props['the holmium chromium oxide HoCr₆O₈']['ML-estimated Debye temperature θ_D'] = '560 K'